Rough figures, taken from calculations and perturbed at random

Al2O3 (R-3c), In migration by the vacancy mechanism, corundum, on Al's site, paired with a vacancy of Al, charge -3 by approximate r²SCAN → 3D migration energy barrier Em 3.18 eV
HfO2 (Pca21), C on O's site by approximate HSE06 → transition level ε(2-/-) measured from the VBM 3.37 eV